Estimates from a network trained on simulations (not first-principles results)

Calculations on a dilute Ti impurity in tungsten with ML-DFT-r2SCAN yield a solution enthalpy referenced to the pure solute element of -0.75 eV.
With ML-r²SCAN+rVV10, we obtain for the copper(100)/ML tin monoxide contact an ideal work of separation (unrelaxed) of 1.24 J m-2.
Calculations on the Rh<sub>2</sub>HfGa (10-10) surface in P6<sub>3</sub>/mmc with ML-DFT-r2SCAN yield a WF of 4.39 eV.
Calculations on the Ni<sub>4</sub>ZnGe<sub>3</sub> (10-11) surface in R3 with ML-DFT-r2SCAN yield a WF of 4.69 eV.